# Properties predicted by machine learning for real and hypothetical materials (not first-principles results)

1. SrPt3Ge2 [C2/m]: ML-DFT-r2SCAN intensity reflection coefficient at 650 nm 58 %